Formula & Symmetry & Case & Functional & Remark & Result \\
\hline
Sc2SiBSe & R3m & - & ML-r²SCAN & without LO-TO splitting & highest optical phonon frequency at Γ 635 cm⁻¹ \\
InTaO4(−111)/Ag(001) interface & - & - & ML-r2SCAN+rVV10 with HSE06 band edges & - & electron barrier height 2.05 eV \\
Bi3Pt–a-Al2O3 interface & - & - & ML-r²SCAN & a learned potential made the glass & rigid work of separation 0.17 J m⁻² \\
Cu2HgGeSeS3 & Cm & interstitial H, in the growth that favours it most & ML-r2SCAN with HSE06 band edges & further charges may be stable & E_form (EF at midgap) 1.26 eV \\
orthorhombic GdSbTe3 & No. 62 & (102) face & ML-r2SCAN+rVV10 & - & valence band maximum below the vacuum level 4.98 eV \\
trigonal CsCdInBr6 & No. 149 & - & ML-HSE & - & predicted electronic band gap 4.00 eV \\
double-layer TiRuS4 & - & - & ML-r2SCAN+rVV10 & this method failed a lab check & W_sep 0.355 J m⁻² \\
AlZr4S8 & R-3m & - & ML-r²SCAN & - & G-modulus 41.2 GPa \\
cubic V3Ru3Se11 & No. 201 & - & ML-r²SCAN & - & plasma energy ħω_p 0.89 eV \\
monoclinic Ca5S2N4 & No. 12 & - & ML-GGA-PBEsol & - & G-modulus 38.0 GPa \\
CaAl4O7 & C2/c & (110) surface & ML-RPBE & - & N adsorption energy (RPBE) 1.78 eV \\
monoclinic K3NdV2O8 & No. 11 & (10-1) face, from the bulk band edges & ML-HSE & 4f levels left out & valence band maximum below the vacuum level 6.47 eV \\
orthorhombic RbPrZnTe3 & No. 63 & - & ML-r2SCAN+rVV10 & - & mh 0.52 m_e \\
Ir in contact with N-terminated diamond(110) & - & - & ML-r²SCAN & - & interface energy E_int 5.07 J m⁻² \\
Al0.0625Ga0.9375As0.6875P0.3125/Ga0.75Al0.25As interface on GaAs(001) & - & - & ML-HSE06 + SOC & this method failed a lab check & conduction band step from Al0.0625Ga0.9375As0.6875P0.3125 to Al0.25Ga0.75As -0.02 eV \\
monoclinic KGd2Te3 & No. 12 & - & ML-r²SCAN & - & K0 37.5 GPa \\
NH4F·NH3 & Pca21 & - & ML-r²SCAN & without LO-TO splitting & highest optical phonon frequency at Γ 3626 cm⁻¹ \\
cubic Cr4SnS8 & No. 216 & at 300 K & ML-r²SCAN & - & κL (isotopically pure) 13.3 W m-1 K-1 \\
triclinic Ba2Sr2MoMgF14 & No. 2 & - & ML-r2SCAN+U & - & predicted electronic band gap 2.24 eV \\
cubic Cu4HgSn & No. 216 & - & ML-r2SCAN, from the Fermi surface & - & mean intraband plasma frequency 5.64 eV \\
cubic ZnS(110) deposited on tetragonal MgSiAs2(100) & - & - & ML-r2SCAN+rVV10 with HSE06 band edges & - & valence band step from MgSiAs2 to ZnS -1.27 eV \\
monoclinic Zr2Ta2O9 & No. 10 & - & ML-r²SCAN & without LO-TO splitting & highest optical phonon frequency at Γ 880 cm⁻¹ \\
rhombohedral Sr5Hf3Zr9Ge6Pd6 & No. 160 & - & ML-r²SCAN & - & resistivity ρ at 300 K 96 micro-ohm cm \\
C15H19LiBrN3O & P-1 & - & ML-r2SCAN+rVV10 & - & mh 10.3 m_e \\
a-SiO2/a-HfO2 heterostructure with a ternary oxide interlayer of 75 cation% Pb and 25 cation% Sm & - & - & ML-r²SCAN & a learned potential made the glass; this method failed a lab check; the HfO2 is largely crystalline & threshold-voltage change (ΔVTH) -0.814 V \\
AuSb2 in contact with ZnO(000-1) & - & - & ML-r2SCAN with HSE06 band edges & this method failed a lab check & electron barrier height 0.74 eV \\
cubic Bi12HfO20 & No. 197 & nitrogen incorporated on the oxygen sublattice (NO), in the growth that favours it most & ML-r2SCAN with HSE06 band edges & further charges may be stable & E_form (EF at midgap) 2.82 eV \\
amorphous Ta53Pt47 oxide & - & - & ML-r2SCAN+rVV10 & a learned potential made the glass & tensile modulus 84 GPa \\
ScTaO4 & P2/c & interstitial Ta & ML-r2SCAN with HSE06 band edges & further charges may be stable & (0/-) CTL above the VBM 4.79 eV \\
amorphous B–P–Al–Na–O (20.1 at.% B, 8 at.% P, 7.2 at.% Al, 2.7 at.% Na and 62.1 at.% O) & - & - & ML-r2SCAN+rVV10 & a learned potential made the glass & ΔEf -2.62 eV atom⁻¹ \\
Tl(0001)/1L-BiOCl junction & - & - & ML-r2SCAN+rVV10 & - & unrelaxed W_sep 0.33 J m⁻² \\
crystalline CuZn–a-Al2O3 interface & - & - & ML-r²SCAN & a learned potential made the glass & rigid work of separation 0.78 J m⁻² \\